# Neural-network predictions for materials that may not exist (not simulated directly)

Calculations on Zr$_3$Rb$_2$OF$_{12}$ [R-3m] with ML-r2SCAN yield a static ε$_r$ of 10. With ML-r2SCAN, we obtain for Sb-doped hcp-Co at 750 K a Gibbs energy of GB segregation of -0.6 eV. Calculations on Pm-3m Sr3BiN(110) on R-3c Ba3W2O9(11-20) with ML-r2SCAN+rVV10 with HSE06 band edges yield a VBO (film relative to the substrate) of 4.2 eV. With ML-r2SCAN, we obtain for a-SiO$_2$/(Bi,Ce)O$_x$/a-HfO$_2$ (Bi:Ce = 50:50 in the interlayer) (remark: a learned potential made the glass; this method failed a lab check; the HfO2 is largely crystalline) a threshold voltage shift ΔV$_{th}$ of -0.59 V. With ML-r2SCAN+rVV10, we obtain for Cs2Li2SbSe4 [C2/m] a predicted energy gap of 0.0 eV. With an ML model of a learned potential, we obtain for amorphous 73.6SiO$_2$·9.9Al$_2$O$_3$·11TiO$_2$·5.5MgO a dens. of 2.3 g/cm^3. Calculations on Be$_2$Hg$_2$Te$_3$Se [P2/c] with ML-r2SCAN+rVV10 yield a B$_0$ of 50 GPa. With ML-r2SCAN, we obtain for Er$_2$Nd$_2$Ca$_3$O$_9$ [P-1] a shear modulus of 64 GPa. Calculations on U$_3$NiCs$_2$O$_{11}$ [Imm2] with ML-r2SCAN+U (remark: without LO-TO splitting) yield a highest Γ-point phonon frequency of 808 cm⁻¹. Calculations on Li2ZnGeTe4 [I-4] (temperature: 300) with ML-r2SCAN yield a lattice contribution to the thermal conductivity at room temperature (directional average, single isotope per element, r2SCAN + BTE) of 4 W m-1 K-1. With ML-r2SCAN+rVV10 with HSE06 band edges, we obtain for the Mg(10-10)/single-layer h-BN junction (remark: this method failed a lab check) an n-type Schottky barrier height of 2.2 eV. With ML-r2SCAN, we obtain for a-TeO$_{1.381}$N$_{0.413}$ (remark: a learned potential made the glass) an E$_{form}$ of -1.2 eV atom⁻¹. With ML-HSE06+SOC, we obtain for the junction between In$_{0.375}$Ga$_{0.625}$As$_{0.75}$P$_{0.25}$ and GaAsSb (Sb fraction 0.9375), strained to InAs (001) (remark: this method failed a lab check) a CBO (second layer relative to the first layer) of 0.6 eV. With ML-r2SCAN+rVV10, we obtain for the (010) surface of MgZnBeS3 [Pnnm] (from the bulk band edges) a valence band maximum below the vacuum level of 6.5 eV. With ML-r2SCAN, we obtain for Lu$_3$In on amorphous Al$_2$O$_3$, interfacial oxygen 7 nm⁻² (remark: a learned potential made the glass; this method failed a lab check) an effective gate work function φ$_m$,eff of 3.3 eV. Calculations on a Dy dopant on an Y site in Al$_4$Y$_2$SeO$_8$ [P-3m1] (growth conditions most conducive to defect formation) with ML-r2SCAN with HSE06 band edges (remark: further charges may be stable) yield a midgap formation energy of 0.0 eV. Calculations on a (110) slab of CdBeCu$_2$Te$_4$ [I-4] with ML-RPBE yield a S adsorption energy (RPBE) of 0.1 eV. Calculations on amorphous Be0.5Tl0.5O1.71N0.19 on GaN with ML-r2SCAN with hybrid band edges (remark: a learned potential made the glass; this method failed a lab check) yield a CBO (insulator relative to the semiconductor) of 0.6 eV. With ML-r2SCAN+rVV10, we obtain for amorphous 68.9ZnO·13Ga$_2$O$_3$·18.1SnO$_2$ (remark: a learned potential made the glass) a Young's modulus (Y) of 104 GPa. Calculations on the CoSi$_2$(111)/single-layer SnSe junction with ML-r2SCAN+rVV10 yield a rigid work of separation of 0.9 J/m^2. With ML-r2SCAN, we obtain for KLiHfS3 [P21/m] an electronic part of the relative permittivity at the r²SCAN level of 4.9. With ML-r2SCAN, we obtain for the (10-1) surface of Rb2Sc6In3S13 [P1] a valence band maximum below the vacuum level of 4.6 eV. Calculations on YZr8ScN4 [P1] with ML-r2SCAN yield a ΔE$_f$ of -1.2 eV atom⁻¹. With ML-r2SCAN+rVV10 with HSE06 band edges, we obtain for WS$_2$(0001) on Bi$_2$GeO$_5$(110), fit 2 a VBO (film relative to the substrate) of 0.7 eV. Calculations on AuPTeS [I2$_1$2$_1$2$_1$] with ML-r2SCAN yield a static ε$_r$ of 12. With ML-r2SCAN+rVV10 with HSE06 band edges, we obtain for Cd(0001) on ThO$_2$(111) (fluorite structure) an n-type Schottky barrier height of 2.4 eV. With ML-r2SCAN+rVV10, we obtain for CuC10O3H9F2 [C2] (remark: without LO-TO splitting) a highest Γ-point phonon frequency of 3287 cm⁻¹. Calculations on Ag48HgS23 [Amm2] with ML-r2SCAN yield a clamped-ion dielectric permittivity ε(∞) of 9. With ML-r2SCAN with HSE06 band edges, we obtain for a Zn-on-Te antisite in Zn$_2$BeMgTe$_4$ [P1] (remark: further charges may be stable) a (0/-) acceptor level above the valence band of 1.7 eV. Calculations on a (001) slab of GaZnCsN$_2$ [I-4m2] with ML-r2SCAN+rVV10 yield a valence band maximum below the vacuum level of 1.2 eV. Calculations on In$_2$Sr$_3$O$_6$ [Ima2] with ML-r2SCAN yield a predicted energy gap of 1.5 eV. Calculations on Ca$_6$P$_4$Ir$_2$Pt$_2$Rh [Amm2] with ML-r2SCAN yield a shear modulus of 47 GPa.